Machine-learning estimates.

With ML-r2SCAN+rVV10, we obtain for C6H8Mn3O10P2 in P2_1/c a predicted bandgap of 2.62 eV.
Calculations on P substituting for As in ZnSiAs2 (zinc silicon arsenide) in I-42d with ML-HSE06 hybrid DFT (remark: further charges may be stable) yield an E(0/−1) - E_VBM of 1.70 eV.
Calculations on BiGdO3 in P2_1/m with ML-r2SCAN+U+rVV10 yield a predicted bandgap of 2.45 eV.
Calculations on GaPt4MgSc2 in P-6 with ML-r2SCAN meta-GGA yield a plasma frequency of 3.88 eV.
With ML-RPBE, we obtain for the (0001) surface of Bi4GeSe7 in P-3m1 an E_ads(N) from RPBE of 2.28 eV.
With ML-r2SCAN meta-GGA, we obtain for a neutral Y-site vacancy in y-yttrium disilicate (Y-rich) a ΔE_f of 15.77 eV.
Calculations on a film of SiGe(110) on Zn2SnO4(100) [spinel (110)] with ML-r2SCAN+rVV10 with HSE06 band edges yield a ΔE_v (SiGe relative to Zn2SnO4) of 2.51 eV.
Calculations on the (0001) surface of Cs2Cr6Se6S3 in P-31m with ML-r2SCAN meta-GGA yield a γ_surf of 0.30 J m⁻².
Calculations on the Ru3Tl–amorphous HfO2 interface, with 2 interfacial O atoms per nm² with ML-r2SCAN meta-GGA (remark: a learned potential made the glass; this method failed a lab check) yield a WF_eff of 4.68 eV.
Calculations on the (1-21) face of C18H17FN2O in P-1 (from the bulk band edges) with ML-HSE06 hybrid DFT yield an ionisation energy of 6.04 eV.
Calculations on ZnTl2I4 in P2_1 with ML-HSE06 hybrid DFT yield an ε_∞ of 4.78.
Calculations on glassy Sc0.39Ta0.33Zr0.28O1.97 with ML-r2SCAN with HSE06's shift (remark: a learned potential made the glass; this method failed a lab check) yield a predicted optical band gap (Tauc) of 4.91 eV.